Surrogate-model predictions

When a sodium interstitial beside niobium in place of one silicon atom in α-quartz SiO2 is calculated with ML-predicted HSE06, the binding energy with pair and constituents neutral is 2.95 eV.

We ran ML-predicted HSE06 on Au substituting for Si paired with a Cl interstitial in silicon and found that its binding energy (positive if they attract) (Fermi level at the valence band's top) is 0.67 eV.

We ran estimated HSE06 on the nearest-neighbour configuration of the Se-on-O substitution and Y substituting for Hf in HfO2 [Pca21] and found that its binding energy (positive if they attract) (between neutral defects) is 1.31 eV.

We ran ML-estimated HSE06 on the Al_Si-N_Si pair in 4H-SiC and found that its binding energy in the neutral charge state is 2.52 eV.

When the Mg_Al-Si_N complex in wurtzite AlN is calculated with ML-estimated HSE06, the energy released by the reaction Mg_Al(0) + Si_N(+5) → Mg_Al–Si_N(+5) is 3.3 eV.

When Si at a site normally held by W immediately neighbouring an extra Cl atom between lattice sites in 2H-WS2 [P63/mmc] is calculated with ML-estimated HSE06, the pair binding energy for a Fermi level at the conduction band's bottom is 1 eV.

We ran estimated HSE06 on a complex of the S-on-N substitution and an extra Be atom between lattice sites at nearest-neighbour separation in wurtzite GaN and found that its binding energy for E_F pinned at the conduction band's bottom is -0.38 eV.

We ran ML-predicted HSE06 on gallium on the indium site paired with interstitial cobalt in c-In2O3 and found that its pair binding energy for a Fermi level at mid-gap is 0.37 eV.

We ran ML-predicted HSE06 on the first-neighbour pair formed by the Si-on-Ga substitution and Al occupying one In site in crystalline InGaZnO4, with Ga and Zn ordered in rows and found that its binding energy (positive if they attract) (between neutral defects) is 0.02 eV.

When a single Sr atom replacing Al and the H interstitial on neighbouring sites in theta-Al2O3 [C2/m] is calculated with ML-HSE06, the binding energy with the Fermi level at the valence band's top is 0.08 eV.

We ran ML-predicted HSE06 on an extra O atom between lattice sites immediately neighbouring Te substituting for As in zinc-blende GaAs [F-43m] and found that its stabilization energy of the pair in Te_As(+1) + O_i(0) → Te_As–O_i(+1) is 0.05 eV.

When the complex formed by a beryllium-on-zinc substitution and a vanadium interstitial in wurtzite zinc oxide [P63mc] is calculated with ML-DFT-HSE06, the association energy for (Be_{Zn}–vanadium_{i})[1+] from Be_{Zn}[0] + vanadium_{i}[1+] (positive means attraction) is 0.56 eV.

When Ti on the Zr sublattice immediately neighbouring Cd at a site normally held by Zr in monoclinic ZrO2 is calculated with surrogate HSE06, the binding energy of the -3 complex is -0.23 eV.

We ran ML-estimated HSE06 on the S-on-O substitution immediately neighbouring one Se atom in place of a host O atom in β-Ga2O3 and found that its binding energy (positive if they attract) (Fermi level at the conduction band's bottom) is 0.06 eV.

We ran estimated HSE06 on a complex of Ba on the Be site and a missing Be atom in wurtzite BeO [P63mc] and found that its reaction energy gain for Ba_Be(+1) + v_Be(0) → Ba_Be–v_Be(+1) is 3.17 eV.

When Ga at a Mg site next to a S_O substitution in rock-salt MgO is calculated with ML-predicted HSE06, the binding energy (positive if they attract) (Ga_Mg(+1) + S_O(+2) → Ga_Mg–S_O(+3)) is -0.61 eV.

We ran estimated HSE06 on a Cl atom occupying an O site paired with Lu on the Cu site in Cu2O [Pn-3m] and found that its binding energy (positive if they attract) (Cl_O(-1) + Lu_Cu(+2) → Cl_O–Lu_Cu(+1)) is 1.34 eV.

We ran ML-estimated HSE06 on Se replacing a N atom paired with a Fe interstitial in bulk hexagonal BN and found that its energy gain upon Se_N(+1) + Fe_i(0) → Se_N–Fe_i(+1) is 0.52 eV.